compound	theory	remark	unrelaxed work of separation [J m-2]
NbIn on amorphous HfO2	ML-r²SCAN	a learned potential made the glass	0.71